Co42Fe27Al24Zr7 metallic glass by ML-DFT (r2SCAN) (remark: a learned potential made the glass; the modulus is about 15% above a fully relaxed glass's) -> E 145 GPa
skutterudite iridium triarsenide, Te_As defect, in the growth that favours it most by ML-r2SCAN with HSE06 band edges (remark: further charges may be stable) -> midgap formation energy 1.0 eV
P42/mnm IrO2(101) on R-3 MnTiO3(10-14) by ML-r2SCAN+rVV10 with HSE06 band edges (remark: this method failed a lab check) -> n-type SBH 1.8 eV
trigonal Ge6P10Se18Ti (P-3m1), (0001) face, from the bulk band edges by ML-r2SCAN+rVV10 -> ionization potential (IP) 5.1 eV
TlPbO(AsO4) (C2/c) by ML-DFT (r2SCAN) (remark: without LO-TO splitting) -> highest-frequency Γ mode without LO–TO splitting 833 1/cm
hexagonal titanium manganese carbide Ti4MnC3 (P63/mmc), (10-10) face by ML-DFT (r2SCAN) -> workfunction 3.8 eV
Si1−xGex (x = 0.0625)/Si0.65625Ge0.21875Sn0.125 interface on a (001) GaAs substrate by ML-HSE06 + SOC (remark: this method failed a lab check) -> ΔE_c (second layer relative to the first layer) 0.4 eV
rhombohedral silver copper oxide AgCu3O2 (R-3m), (0001) face by ML-r2SCAN+rVV10 -> ionization potential (IP) 5.4 eV
ErY2O4Cl (P4/mmm), O on Cl's site by ML-r2SCAN with HSE06 band edges (remark: further charges may be stable; 4f levels left out) -> charge-state transition level (+/0) referenced to the VBM 1.0 eV
cubic zirconium tungsten carbide ZrW3C4 (Pm-3m) by ML-DFT (r2SCAN) -> free-carrier plasma frequency 7.2 eV
C11H13CuNO6 (P21) by ML-r2SCAN+rVV10 -> formation enthalpy -0.4 eV per atom
Ru (Fm-3m), dilute Al solute by ML-DFT (r2SCAN) -> enthalpy of solution from the pure element -1.0 eV
orthorhombic BaCaCo3Cu3 intermetallic (Fdd2) by ML-DFT (r2SCAN) -> formation enthalpy 0.1 eV per atom
cubic magnesium zinc copper arsenide MgZn3Cu4As4 (F-43m) by ML-DFT (r2SCAN) -> formation enthalpy -0.1 eV per atom
Ra2PO2N2H (P212121) by ML-DFT (r2SCAN) -> electronic dielectric constant 3.8
orthorhombic Ca7GeN6 (Pbcn) by ML-DFT (r2SCAN) -> ε(0) 18
monoclinic cadmium cerium sulfide CdCe5S4 (C2/m) by ML-r2SCAN+rVV10 -> estimated electronic band gap 0.0 eV
a-As54Te42Se4 by ML-hybrid DFT (HSE06) (remark: a learned potential made the glass) -> estimated electronic band gap ignoring tail states 1.4 eV
amorphous SiO2/HfO2 gate stack with 75% P–25% Mo oxide dipole layer by ML-DFT (r2SCAN) (remark: a learned potential made the glass; this method failed a lab check; the HfO2 is largely crystalline) -> ΔV_T -0.46 V
cubic Be26GeS27 (F-43m) by ML-DFT (r2SCAN) -> average lattice thermal conductivity κ_L at 300 K without isotope scattering (Boltzmann transport equation, r2SCAN) 29 W m⁻¹ K⁻¹
ZnSe1−xTex (x = 0.375)/In0.4375Al0.1875Ga0.375As0.875P0.125 interface on a (001) InAs substrate by ML-HSE06 + SOC (remark: this method failed a lab check) -> ΔE_v (first layer relative to the second layer) -0.3 eV
Al(001)/scheelite-type CaWO4(112) by ML-r2SCAN+rVV10 with HSE06 band edges -> n-type SBH 0.8 eV
monolayer BiOBr supported on Ru(0001) by ML-r2SCAN+rVV10 -> work per unit area to rigidly separate the interface 0.6 J/m2
rhombohedral Y2Ir3Cu intermetallic (R-3m), (0001) face by ML-DFT-PBEsol -> γ_surf 1.9 J/m2